A fitted model's guesses for possibly hypothetical materials (not calculations).

| formula | symmetry | theory | remark | result |
|---|---|---|---|---|
| Sc5Sn3/N-terminated diamond(110) metal-semiconductor junction | - | ML-r2SCAN with HSE06 band edges | this method failed a lab check | n-type Schottky barrier 2.57 eV |
| cubic RuSi(110) grown on rhombohedral KLaS2(0001), lattice match 3 | - | ML-r2SCAN+rVV10 with HSE06 band edges | - | valence band offset of RuSi with respect to KLaS2 0.03 eV |
| KGd3O2NI3 | Fmmm | ML-r2SCAN+rVV10 | - | estimated electronic band gap 2.30 eV |
| Nb3Co8Al | P3m1 | ML-r²SCAN | - | bulk modulus K 194 GPa |
| Cr(110) on a BeO(10−10) (wurtzite type) substrate | - | ML-r2SCAN+rVV10 with HSE06 band edges | - | n-type Schottky barrier 4.99 eV |
| amorphous Si57Hf29Pd14 oxynitride with 33% N | - | ML-r2SCAN+rVV10 | a learned potential made the glass | density 5.28 g cm⁻³ |
| Ac2BaO4 | R3m | ML-HSE | - | formation energy from the elements -3.15 eV atom⁻¹ |
| P-6m2 WN(10-10) on Pnma LaCrO3(110) | - | ML-r2SCAN+rVV10 | this method failed a lab check | work of separation W_sep 1.58 J/m^2 |